Machine-learning estimates, not calculations

compound & theory & remark & result \\
\hline
monoclinic AlGa$_3$N$_4$ (010) [wurtzite (11-20)] on a rhombohedral Fe$_2$O$_3$ (01$\bar{1}$2) substrate & ML-r²SCAN+rVV10 & - & work of interfacial separation 3.02 J/m^2 \\
cubic Nb$_3$Sn (100) on a cubic Y$_2$Ti$_2$O$_7$ (100) substrate & ML-r²SCAN+rVV10 & this method failed a lab check: work of separation & work of interfacial separation 1.68 J/m^2 \\
tetragonal Mo$_2$N (001) on a tetragonal TiAl (001) substrate & ML-r²SCAN+rVV10 & - & work of interfacial separation 4.43 J/m^2 \\
antifluorite Ir$_2$P (110) on a tetragonal NbAs (103) substrate & ML-r²SCAN+rVV10 & - & work of interfacial separation 2.62 J/m^2 \\
Fm-3m Ag(111) on F-43m InP(110) & ML-r²SCAN+rVV10 & this method failed a lab check: work of separation & work of interfacial separation 1.21 J/m^2 \\
I-4 Ti3Ge(110) on P21 Te2O5(001) & ML-r²SCAN+rVV10 & this method failed a lab check: work of separation & work of interfacial separation 3.42 J/m^2 \\
B2 NdZn (100) on a tetragonal TlInTe$_2$ (211) substrate & ML-r²SCAN+rVV10 & this method failed a lab check: work of separation & work of interfacial separation 1.74 J/m^2 \\
C2/m TaTe2(20-1) on Pm-3m YMg(111) & ML-r²SCAN+rVV10 & - & work of interfacial separation 1.72 J/m^2 \\
I4/mmm MoSi2(001) on P63/m LaBr3(11-20) & ML-r²SCAN+rVV10 & this method failed a lab check: work of separation & work of interfacial separation 0.54 J/m^2 \\
tetragonal PaAs$_2$ (001) on a tetragonal TaMoN (001) substrate & ML-r²SCAN+rVV10 & - & work of interfacial separation 1.15 J/m^2 \\
I4/mcm CuAl2(110) on I4/mmm In(101) & ML-r²SCAN+rVV10 & - & work of interfacial separation 1.39 J/m^2 \\
hexagonal Tc (10$\bar{1}$1) on a monoclinic YTaO$_4$ (001) substrate & ML-r²SCAN+rVV10 & this method failed a lab check: work of separation & work of interfacial separation 1.89 J/m^2 \\
CsCl-type HoRh (100) on a tetragonal Ba$_4$As$_2$O (101) substrate & ML-r²SCAN+rVV10 & this method failed a lab check: work of separation & work of interfacial separation 1.72 J/m^2 \\
orthorhombic LaRh (111) on a body-centered cubic Nb (100) substrate & ML-r²SCAN+rVV10 & - & work of interfacial separation 3.12 J/m^2 \\
Zr(0001) on Co-ended CoSi(111) (FeSi structure) & ML-r²SCAN+rVV10 & this method has passed no lab check, and failed one on pairs that react & work of separation (WoS) 4.25 J/m^2 \\
rhombohedral Bi (0001) on a cubic SiGe (110) substrate & ML-r²SCAN+rVV10 & this method failed a lab check: work of separation & work of interfacial separation 0.8 J/m^2 \\
I4/mmm RbAgO(110) on P4/nmm PrOCl(001) & ML-r²SCAN+rVV10 & - & work of interfacial separation 0.29 J/m^2 \\
orthorhombic PtGe$_2$ (110) on an orthorhombic Cu$_2$SnTe$_3$ (010) substrate & ML-r²SCAN+rVV10 & - & work of interfacial separation 0.65 J/m^2 \\
cubic Ir$_3$Ge$_7$ (110) on a tetragonal NbAs (001) substrate & ML-r²SCAN+rVV10 & - & work of interfacial separation 3.78 J/m^2 \\
tetragonal VNi$_3$ (001) on a tetragonal HfH$_2$ (112) substrate & ML-r²SCAN+rVV10 & - & work of interfacial separation 3.41 J/m^2 \\
Sr (111) on a Co-ended CoSi (111) substrate & ML-r²SCAN+rVV10 & this method has passed no lab check, and failed one on pairs that react & work of separation (WoS) 2.17 J/m^2 \\
Fm-3m TiN(100) on I-4 ZnIn2Se4(100) & ML-r²SCAN+rVV10 & this method failed a lab check: work of separation & work of interfacial separation 0.62 J/m^2 \\
wurtz-stannite AgCd$_2$GaS$_4$ (110) on a monoclinic Ga$_2$O$_3$ (100) substrate & ML-r²SCAN+rVV10 & - & work of interfacial separation 0.41 J/m^2 \\
orthorhombic Ag$_2$SO$_4$ (111) on a tetragonal BiOI (001) substrate & ML-r²SCAN+rVV10 & - & work of interfacial separation 0.39 J/m^2 \\